ML-DFT-HSE06 gives triclinic C9H13Ga (space group P-1, triclinic) a predicted bandgap of 4.5 eV.

ML-QSGW gives cubic OsZr (space group P2_13, cubic) a predicted bandgap of 0.7 eV.

ML-GW (G0W0@r²SCAN) gives CaNaAsO4 (space group Cmcm) a predicted bandgap of 6.9 eV.

ML-DFT-HSE06 gives monoclinic Sr4Al3In2Sb3Te18 (space group P2_1/c, monoclinic) a predicted bandgap of 1.3 eV.